ML-r2SCAN gives Gd5O4(SeO3)2Cl3 (C2/m, No. 12) a hole effective mass m_p* of 5.2 mₑ.